# ML estimates for possibly hypothetical materials (not first-principles results)

With ML-r²SCAN+rVV10, we obtain for monolayer BiOCl on TiSe2 an unrelaxed interfacial cleavage energy of 0.22 J/m2.

With ML-r²SCAN+rVV10, we obtain for 1L-MoSe$_{2}$ on a Cd (0001) electrode an unrelaxed interfacial cleavage energy of 0.47 J/m2.

With ML-r²SCAN+rVV10, we obtain for 1L-WSSe (Se side down) on a ZrSiTe electrode an unrelaxed interfacial cleavage energy of 0.29 J/m2.

With ML-r²SCAN+rVV10, we obtain for 1L-h-BN on a Sn (100) electrode an unrelaxed interfacial cleavage energy of 0.30 J/m2.

With ML-r²SCAN+rVV10, we obtain for 1L-PtSe$_{2}$ on a Fe (100) electrode an unrelaxed interfacial cleavage energy of 2.42 J/m2.

With ML-r²SCAN+rVV10, we obtain for monolayer Sb2Te3 on Td-MoTe2 an unrelaxed interfacial cleavage energy of 0.27 J/m2.

Calculations on 1L-SnS on a Pd (110) electrode with ML-r²SCAN+rVV10 yield an unrelaxed interfacial cleavage energy of 3.01 J/m2.

Calculations on 1L-WSe$_{2}$ on a Fe (100) electrode with ML-r²SCAN+rVV10 yield an unrelaxed interfacial cleavage energy of 0.95 J/m2.

Calculations on monolayer ZrSe2 on W(111) with ML-r²SCAN+rVV10 yield an unrelaxed interfacial cleavage energy of 1.98 J/m2.

With ML-r²SCAN+rVV10, we obtain for 1L-PdS$_{2}$ on a Mo (110) electrode an unrelaxed interfacial cleavage energy of 4.59 J/m2.

Calculations on monolayer ZrNCl on Td-WTe2 with ML-r²SCAN+rVV10 yield an unrelaxed interfacial cleavage energy of 0.22 J/m2.

With ML-r²SCAN+rVV10, we obtain for 1L-Bi$_{2}$Se$_{3}$ on a Cd (0001) electrode an unrelaxed interfacial cleavage energy of 0.49 J/m2.

With ML-r²SCAN+rVV10, we obtain for 1L-PdSe$_{2}$ on a CuZn (110) electrode an unrelaxed interfacial cleavage energy of 1.86 J/m2.

With ML-r²SCAN+rVV10, we obtain for monolayer MoSe2 on IrO2(110) an unrelaxed interfacial cleavage energy of 0.51 J/m2.

With ML-r²SCAN+rVV10, we obtain for 1L-arsenene on a Ru (11$\bar{2}$0) electrode an unrelaxed interfacial cleavage energy of 4.71 J/m2.

Calculations on monolayer WS2 on NiAl(110) with ML-r²SCAN+rVV10 yield an unrelaxed interfacial cleavage energy of 0.58 J/m2.

With ML-r²SCAN+rVV10, we obtain for 1L-Bi$_{2}$Te$_{3}$ on a RuAl (110) electrode an unrelaxed interfacial cleavage energy of 2.33 J/m2.

Calculations on 1L-MoSe$_{2}$ on an Ir (111) electrode with ML-r²SCAN+rVV10 yield an unrelaxed interfacial cleavage energy of 1.24 J/m2.

With ML-r²SCAN+rVV10, we obtain for 1L-GeSe on a NiAl (110) electrode an unrelaxed interfacial cleavage energy of 1.50 J/m2.

With ML-r²SCAN+rVV10, we obtain for 1L-GaS on a V (110) electrode an unrelaxed interfacial cleavage energy of 4.53 J/m2.

Calculations on monolayer ZrS2 on TiC(100) with ML-r²SCAN+rVV10 yield an unrelaxed interfacial cleavage energy of 0.63 J/m2.

With ML-r²SCAN+rVV10, we obtain for 1L-arsenene on a Cu (100) electrode an unrelaxed interfacial cleavage energy of 1.23 J/m2.

Calculations on monolayer PtS2 on Ti(0001) with ML-r²SCAN+rVV10 yield an unrelaxed interfacial cleavage energy of 5.71 J/m2.

With ML-r²SCAN+rVV10, we obtain for monolayer MoS2 on Ta2Se an unrelaxed interfacial cleavage energy of 0.35 J/m2.